Machine-learning estimates, not calculations

{"formula": "Pm-3m MgAg(100) on Pnma NiSi(011)", "xc": "ML-predicted r²SCAN+rVV10", "work of separation [J/m²]": 2.44}
{"formula": "TiB2(0001)/LiO(0001) stack", "xc": "ML-predicted r²SCAN+rVV10", "remark": "this method failed a lab check: work of separation", "work of separation [J/m²]": 10.42}
{"formula": "NdSe(100)/Co2MnGa(110) stack", "xc": "ML-predicted r²SCAN+rVV10", "work of separation [J/m²]": 2.1}
{"formula": "TiGe2(111)/NiAs(10-10) stack", "xc": "ML-predicted r²SCAN+rVV10", "work of separation [J/m²]": 1.79}
{"formula": "Ni3Sn4(100)/Y4C5(010) stack", "xc": "ML-predicted r²SCAN+rVV10", "work of separation [J/m²]": 2.66}
{"formula": "Pm-3m BaZrO3(100) on P4/nmm LaOCl(001)", "xc": "ML-predicted r²SCAN+rVV10", "work of separation [J/m²]": 0.68}
{"formula": "ZnWO4(110)/Bi2O2Te(101) stack", "xc": "ML-predicted r²SCAN+rVV10", "work of separation [J/m²]": 0.79}
{"formula": "RbTmS2(0001)/Ca3SiO(110) stack", "xc": "ML-predicted r²SCAN+rVV10", "work of separation [J/m²]": 0.4}
{"formula": "P6/mmm YB2(10-11) on R-3m HgIn(10-14)", "xc": "ML-predicted r²SCAN+rVV10", "work of separation [J/m²]": 1.86}
{"formula": "Cr5B3(001)/GaP(100) stack", "xc": "ML-predicted r²SCAN+rVV10", "remark": "this method failed a lab check: work of separation", "work of separation [J/m²]": 4.03}
{"formula": "P6/mmm SrPd5(10-10) on P42/mnm GeO2(110)", "xc": "ML-predicted r²SCAN+rVV10", "remark": "this method failed a lab check: work of separation", "work of separation [J/m²]": 1.65}
{"formula": "ε-GaSe(0001)/Nd2O3(0001) stack", "xc": "ML-predicted r²SCAN+rVV10", "work of separation [J/m²]": 0.38}
{"formula": "Hf(0001)/Mo-terminated SrMoO3(001) (cubic perovskite type) interface", "xc": "ML-predicted r²SCAN+rVV10", "remark": "this method has passed no lab check, and failed one on pairs that react", "work of separation [J/m²]": 3.79}
{"formula": "HfW2(111)/TmTl(111) stack", "xc": "ML-predicted r²SCAN+rVV10", "work of separation [J/m²]": 3.85}
{"formula": "Zr(0001)/PbWO4(001) (scheelite type) interface", "xc": "ML-predicted r²SCAN+rVV10", "remark": "this method failed a lab check: a work of adhesion's change between two substrates", "work of separation [J/m²]": 2.49}
{"formula": "GeS(001)/Sc4C3(110) stack", "xc": "ML-predicted r²SCAN+rVV10", "work of separation [J/m²]": 2.5}